ordered AlAs0.5P0.5 [R3m, #160]; ML-HSE06+D3 (remark: without LO-TO splitting); highest-frequency Γ mode without LO–TO splitting: 447 1/cm
Na3Co5Ag2Pd5O20 [P-1]; ML-r²SCAN (remark: without LO-TO splitting); highest-frequency Γ mode without LO–TO splitting: 657 1/cm
Ra3BaHf4O12 [Pm]; ML-PBE0 (remark: without LO-TO splitting); highest-frequency Γ mode without LO–TO splitting: 778 1/cm
HfRh3B [Pm-3m]; ML-r²SCAN (remark: without LO-TO splitting); highest-frequency Γ mode without LO–TO splitting: 556 1/cm
LiAlPO4 [Cmcm, #63]; ML-r²SCAN+U (remark: without LO-TO splitting); highest-frequency Γ mode without LO–TO splitting: 1113 1/cm
ordered Cs0.5Na0.5ZrHgI5 [P42/mmc, #131]; ML-r²SCAN+rVV10 (remark: without LO-TO splitting); highest-frequency Γ mode without LO–TO splitting: 222 1/cm
Cu3MnSe4 [P-43m]; ML-r²SCAN (remark: without LO-TO splitting); highest-frequency Γ mode without LO–TO splitting: 283 1/cm
Ce4S3 [Cmmm, #65]; ML-r²SCAN (remark: without LO-TO splitting); highest-frequency Γ mode without LO–TO splitting: 267 1/cm
Mg6CaNiO8 [P4/mmm, #123]; ML-r²SCAN+U (remark: without LO-TO splitting); highest-frequency Γ mode without LO–TO splitting: 626 1/cm
LaInGeSe4 [P21, #4]; ML-r²SCAN+rVV10 (remark: without LO-TO splitting); highest-frequency Γ mode without LO–TO splitting: 282 1/cm
CuIn8Al7O24 [P-6m2, #187]; ML-HSE (remark: without LO-TO splitting); highest-frequency Γ mode without LO–TO splitting: 805 1/cm
ordered BeTe0.8Se0.2 [R3m, #160]; ML-r²SCAN+rVV10 (remark: without LO-TO splitting); highest-frequency Γ mode without LO–TO splitting: 571 1/cm
In2AlAs3 [C2, #5]; ML-HSEsol (remark: without LO-TO splitting); highest-frequency Γ mode without LO–TO splitting: 361 1/cm
Nb2TiCuO6 [R3]; ML-r²SCAN+U (remark: without LO-TO splitting); highest-frequency Γ mode without LO–TO splitting: 688 1/cm
Ca3IrO5 [Immm, #71]; ML-r²SCAN (remark: without LO-TO splitting); highest-frequency Γ mode without LO–TO splitting: 684 1/cm
WSiV3O11 [Pmm2, #25]; ML-r²SCAN+U (remark: without LO-TO splitting); highest-frequency Γ mode without LO–TO splitting: 939 1/cm